# Properties predicted by machine learning for known or invented materials

With ML-r2SCAN+rVV10, we obtain for melt-quenched amorphous AsSeS (atomic ratio As:Se:S = 6:17:77) (remark: a learned potential made the glass) a formation energy of 0.07 eV/atom.
Calculations on melt-quenched amorphous Sr13.8Al11.5Hf8.4W4.6O61.7 with ML-r2SCAN+rVV10 (remark: a learned potential made the glass) yield a formation energy of -3.25 eV/atom.